Estimated by a model fitted to DFT

## HfO₂ (hafnium(IV) oxide) (Pca2₁, no. 29), Mn-Lu pair (Mn(Hf)–Lu(Hf))
surrogate HSE06 results
remark: shallow levels aren't counted
Ec − ε(2−/3−): 2.76 eV

## θ-Al2O3 (C2/m), Na on Al's site next to Ti on Al's site
estimated HSE06 results
remark: shallow levels aren't counted
Ec − ε(0/−): 5.51 eV